Estimates for ideal, clean interfaces

Calculations on I-4 Cu₂ZnGeTe₄(100)/F-43m CdS(110) with ML-r²SCAN+rVV10 yield an ideal work of separation of 0.5 J/m^2.
Calculations on Fm-3m LaSb(100)/I4/m Ti₄O₅(001) with ML-r²SCAN+rVV10 yield an ideal work of separation of 1.4 J/m^2.
With ML-r²SCAN+rVV10, we obtain for Fd-3m MgCu₂(111)/Fm-3m Fe₃Al(100) an ideal work of separation of 3.3 J/m^2.
With ML-r²SCAN+rVV10, we obtain for Pm-3m LuMg(100)/Fm-3m CdF₂(110) (remark: this method failed a lab check: work of separation) an ideal work of separation of 3.9 J/m^2.